Output of a DFT surrogate for known or invented materials.

ML-r2SCAN with HSE06 band edges predicts that Si on Ga's site in Cu2InGaS4 (space group I-4) (remark: further charges may be stable) has an ε(+1/0) − Ev of 1.65 eV.

ML-DD-RSH-CAM predicts that Mg_Al in AlPS4 (space group No. 112) (remark: further charges may be stable) has an ε(+1/0) − Ev of 0.80 eV.

ML-HSE06 predicts that H_i in Bi2NiS4 (space group No. 166) (remark: further charges may be stable) has an ε(+1/0) − Ev of 1.42 eV.

ML-HSE06 predicts that Nd on Cd's site in KCdSb (space group P4/nmm) (remark: further charges may be stable; 4f levels left out) has an ε(+1/0) − Ev of 0.32 eV.